These calculated values have been blurred a little, so none is exact.

The approximate r2SCAN energy difference ΔE (substitutional site in the 2nd Si atomic plane minus main interfacial site) for a substitutional Sn impurity (Ge or Si site) at the Ge-on-Si(110) interface (2D concentration of 1.59×10¹⁴ atoms per cm²) is about 0.0 eV.
Here the relative energy (Ga site in the 2nd atomic layer of In0.25Ga0.75As vs. main interface site) for Sn in place of Ga or In at the interface of In0.25Ga0.75As on GaAs(001) (1.56×10¹⁴ per cm²) is given by approximate HSE06 as -0.02 eV.
In the case of Be substituting for Ge or Si at the Si/Si0.75Ge0.25(001) interface (2D concentration of 1.66×10¹⁴ atoms per cm²) (remark: the alloy is an ordered stand-in), the relative energy (Si site in the 2nd atomic layer of Si0.75Ge0.25 vs. main interface site) from approximate r2SCAN is about 0.02 eV.
Modelling substitutional P on Ge or Si sites at the Si0.5Ge0.5/Ge(001) interface (2D concentration of 1.55×10¹⁴ atoms per cm²) (remark: the alloy is an ordered stand-in) with approximate r2SCAN, one finds that the E(Ge site, 1st atomic layer of Si0.5Ge0.5) − E(main interface site) is about 0.05 eV.
Using approximate r2SCAN, we find that the energy of an interstitial at the interface relative to the main interface site for F as an interstitial at the interface of In0.5Al0.5As on InP(001) (1.43×10¹⁴ per cm²) is about 0.04 eV.
The approximate r2SCAN prediction for the energy on the substitutional site in the fifth atomic layer of Si relative to the main interface site of P in place of Ge or Si at the interface of Ge on Si(110) (1.59×10¹⁴ per cm²) is 0.0 eV.
The site energy w.r.t. the main interface site (substitutional, 1st Ge atomic layer) obtained with approximate r2SCAN for a substitutional B impurity (Ge or Si site) at the Ge-on-Si(001) interface (2D concentration of 1.69×10¹⁴ atoms per cm²) is about 0.0 eV.
Approximate HSE06 predicts the site energy w.r.t. the main interface site (substitutional, 1st Ge atomic layer) for In in place of Ge at the interface of GaAs on Ge(001) (1.55×10¹⁴ per cm²) to be about 0.02 eV.
Result for Tl in place of Ge or Si at the interface of Ge on Si0.25Ge0.75(001) (1.59×10¹⁴ per cm²) (remark: the alloy is an ordered stand-in), approximate HSE06 level, total energy with the impurity replacing Ge in the interior of Ge minus that with it at the main interface site: about -0.01 eV.
Approximate HSE06 puts the substitutional impurity energy on the arsenic site in the bulk region of In0.5Ga0.5As, referenced to the principal interface site for As- or P-site Sb at the In0.5Ga0.5As-on-InP(001) interface (2D concentration of 1.43×10¹⁴ atoms per cm²) at about -0.05 eV.
For a substitutional P impurity (Ge or Si site) at the Ge-on-Si(001) interface (2D concentration of 1.69×10¹⁴ atoms per cm²), the total energy with the impurity replacing Si in the interior of Si minus that with it at the main interface site expected from approximate r2SCAN is -0.10 eV.
The approximate r2SCAN number for the ΔE (main interface site → interstitial site in Si interior) of Br_i at the GaP/Si(001) heterointerface (2D concentration of 1.69×10¹⁴ atoms per cm²) is 0.31 eV.
The table lists the approximate r2SCAN substitutional impurity energy on the gallium site in the bulk region of In0.25Ga0.75N, referenced to the principal interface site for Ga- or In-site Be at the In0.25Ga0.75N-on-GaN(0001) interface (2D concentration of 2.85×10¹⁴ atoms per cm²) as -0.10 eV.
Approximate r2SCAN predicts the substitutional impurity energy on the arsenic site in the bulk region of GaAs, referenced to the principal interface site for substitutional Te on the As site at the Al0.25Ga0.75As/GaAs(001) interface (2D concentration of 1.56×10¹⁴ atoms per cm²) to be about -0.04 eV.
With the approximate r2SCAN functional, the substitutional impurity energy on the nitrogen site in the bulk region of GaN, referenced to the principal interface site for substitutional S on the N site at the AlN/GaN(0001) interface (2D concentration of 2.85×10¹⁴ atoms per cm²) works out to about -0.09 eV.
We consider a substitutional Sb impurity (Ge or Si site) at the Ge-on-Si(111) interface (2D concentration of 1.95×10¹⁴ atoms per cm²), for which the approximate HSE06 solute energy relative to the main interface site (Si site, third atomic layer on the Si side) is 0.0 eV.
Note that the approximate r2SCAN ΔE (main interface site → interstitial site in bulk Si0.5Ge0.5) for Br_i at the Si0.5Ge0.5/Si(001) heterointerface (2D concentration of 1.69×10¹⁴ atoms per cm²) (remark: the alloy is an ordered stand-in) is 0.02 eV.
Our approximate r2SCAN estimate of the substitutional impurity energy on the gallium site in the bulk region of GaN, referenced to the principal interface site for Ga- or In-site B at the In0.25Ga0.75N-on-GaN(0001) interface (2D concentration of 2.85×10¹⁴ atoms per cm²) is about 0.7 eV.
